{"compound": "amorphous Mg53Si42Al5 oxide", "method": "ML-DFT (r2SCAN)", "remark": "a learned potential made the glass", "predicted bandgap with tail states [eV]": 4.20}
{"compound": "a-Ge0.16As0.14S0.7", "method": "ML-hybrid DFT (HSE06)", "remark": "a learned potential made the glass", "predicted bandgap without tail states [eV]": 3.06}
{"compound": "a-Si0.47Sr0.4Al0.13O1.54", "method": "ML-hybrid DFT (HSE06)", "remark": "a learned potential made the glass", "predicted bandgap with tail states [eV]": 5.34}
{"compound": "a-Sc0.14As0.27Se0.16S0.43", "method": "ML-r²SCAN+D3", "remark": "a learned potential made the glass", "predicted bandgap without tail states [eV]": 1.90}
{"compound": "amorphous Se63Ta33Al4 oxide", "method": "ML-DFT (r2SCAN)", "remark": "a learned potential made the glass", "predicted bandgap with tail states [eV]": 3.19}
{"compound": "amorphous Se11Ga89", "method": "ML-hybrid DFT (HSE06)", "remark": "a learned potential made the glass", "predicted bandgap without tail states [eV]": 1.96}
{"compound": "a-Ge0.39Mg0.38Sc0.23O1.51", "method": "ML-hybrid DFT (HSE06)", "remark": "a learned potential made the glass", "predicted bandgap with tail states [eV]": 4.81}
{"compound": "amorphous Si62Al38 oxynitride with 14% N", "method": "ML-hybrid DFT (HSE06)", "remark": "a learned potential made the glass", "predicted bandgap with tail states [eV]": 4.90}
{"compound": "a-Ge0.23Se0.5S0.27", "method": "ML-hybrid DFT (HSE06)", "remark": "a learned potential made the glass", "predicted bandgap without tail states [eV]": 2.64}
{"compound": "a-Ge0.04Sb0.08Se0.6S0.28", "method": "ML-r²SCAN+D3", "remark": "a learned potential made the glass", "predicted bandgap without tail states [eV]": 1.59}
{"compound": "a-Ge0.24As0.1S0.66", "method": "ML-r²SCAN+D3", "remark": "a learned potential made the glass", "predicted bandgap without tail states [eV]": 2.38}
{"compound": "a-Ge0.43Y0.27Ta0.22Al0.08O1.94", "method": "ML-DFT (r2SCAN)", "remark": "a learned potential made the glass", "predicted bandgap with tail states [eV]": 3.94}
{"compound": "amorphous Se30Sb8S62", "method": "ML-hybrid DFT (HSE06)", "remark": "a learned potential made the glass", "predicted bandgap without tail states [eV]": 2.42}
{"compound": "a-Ge0.2As0.68Sb0.12", "method": "ML-hybrid DFT (HSE06)", "remark": "a learned potential made the glass", "predicted bandgap without tail states [eV]": 1.55}
{"compound": "amorphous Al48Te42Sc10 oxide", "method": "ML-hybrid DFT (HSE06)", "remark": "a learned potential made the glass", "predicted bandgap with tail states [eV]": 4.01}
{"compound": "a-Si0.46Mg0.32Y0.14Sc0.08O1.57", "method": "ML-hybrid DFT (HSE06)", "remark": "a learned potential made the glass", "predicted bandgap with tail states [eV]": 5.60}
{"compound": "amorphous yttrium silicon oxynitride (Si/(Y+Si) = 0.43, N/(N+O) = 0.17)", "method": "ML-DFT (r2SCAN)", "remark": "a learned potential made the glass", "predicted bandgap with tail states [eV]": 3.71}
{"compound": "amorphous Si45Sr31Al24 oxide", "method": "ML-hybrid DFT (HSE06)", "remark": "a learned potential made the glass", "predicted bandgap with tail states [eV]": 5.39}
{"compound": "amorphous Al80Ge20 oxide", "method": "ML-DFT (r2SCAN)", "remark": "a learned potential made the glass", "predicted bandgap with tail states [eV]": 3.84}
{"compound": "a-Si0.81Al0.12Y0.07O1.9", "method": "ML-hybrid DFT (HSE06)", "remark": "a learned potential made the glass", "predicted bandgap with tail states [eV]": 6.06}
{"compound": "a-Si0.42Sc0.37Y0.21O1.71", "method": "ML-DFT (r2SCAN)", "remark": "a learned potential made the glass", "predicted bandgap with tail states [eV]": 4.41}
{"compound": "amorphous aluminum tellurium yttrium oxynitride (Te/(Al+Te+Y) = 0.41, Y/(Al+Te+Y) = 0.07, N/(N+O) = 0.35)", "method": "ML-hybrid DFT (HSE06)", "remark": "a learned potential made the glass", "predicted bandgap with tail states [eV]": 2.98}
{"compound": "amorphous Si55Mg37Ti8 oxide", "method": "ML-hybrid DFT (HSE06)", "remark": "a learned potential made the glass", "predicted bandgap with tail states [eV]": 4.57}
{"compound": "amorphous aluminum silicon oxynitride (Si/(Al+Si) = 0.4, N/(N+O) = 0.36)", "method": "ML-DFT (r2SCAN)", "remark": "a learned potential made the glass", "predicted bandgap with tail states [eV]": 3.34}
{"compound": "a-La0.37Ti0.33Y0.3O1.66", "method": "ML-hybrid DFT (HSE06)", "remark": "a learned potential made the glass", "predicted bandgap with tail states [eV]": 4.66}
{"compound": "a-Ge0.29Si0.33As0.04Te0.34", "method": "ML-r²SCAN+D3", "remark": "a learned potential made the glass", "predicted bandgap without tail states [eV]": 1.17}
{"compound": "amorphous Ge28Te49S23", "method": "ML-r²SCAN+D3", "remark": "a learned potential made the glass", "predicted bandgap without tail states [eV]": 1.15}
{"compound": "a-Ge0.23Sb0.13Te0.54S0.1", "method": "ML-hybrid DFT (HSE06)", "remark": "a learned potential made the glass", "predicted bandgap without tail states [eV]": 1.36}
{"compound": "a-Ge0.09Sb0.29Se0.48S0.14", "method": "ML-r²SCAN+D3", "remark": "a learned potential made the glass", "predicted bandgap without tail states [eV]": 1.72}
{"compound": "a-Ga0.72La0.28O1.5", "method": "ML-DFT (r2SCAN)", "remark": "a learned potential made the glass", "predicted bandgap with tail states [eV]": 3.55}
{"compound": "a-Mg0.78Si0.22O1.22", "method": "ML-hybrid DFT (HSE06)", "remark": "a learned potential made the glass", "predicted bandgap with tail states [eV]": 4.83}
{"compound": "a-Ge0.08As0.23Se0.69", "method": "ML-hybrid DFT (HSE06)", "remark": "a learned potential made the glass", "predicted bandgap without tail states [eV]": 2.28}